amorphous Ga0.8Hf0.2O1.9 on InGaAs2
functional: ML-r²SCAN with hybrid band edges
remark: a learned potential made the glass; this method failed a lab check
electron barrier: 1.31 eV

NiPdTe6 (space group R-3)
functional: ML-DFT-r2SCAN
plasma frequency: 4.46 eV

C₈H₁₈Cl₃O₅Pr (space group P1̄), Ru-on-O substitution (Ru(O))
functional: ML-r²SCAN+rVV10 with HSE06 band edges
remark: further charges may be stable; 4f levels left out
transition level above valence band (+1/0): 2.15 eV

Cd₀.₃₇₅Mg₀.₆₂₅Se/CdS₀.₂₅Se₀.₆₈₇₅Te₀.₀₆₂₅ heterostructure, coherently strained to (001)-oriented Zn₀.₅₆₂₅Cd₀.₄₃₇₅Se
functional: ML-HSE06 + SOC
remark: this method failed a lab check
electron barrier from the first layer into the second: -0.70 eV